Surrogate-model predictions

compound & symmetry & case & functional & remark & result \\
\hline
α-Al2O3 & - & Be_i interstitial beside W replacing an Al atom & surrogate HSE06 & shallow levels aren't counted & +2/+1 transition level relative to the CBM (downward) 3.11 eV \\
4H-SiC & P63mc & 1NN complex of an interstitial N atom with Ba at a site normally held by C & surrogate HSE06 & - & binding energy, neutral complex from neutral partners 1.51 eV \\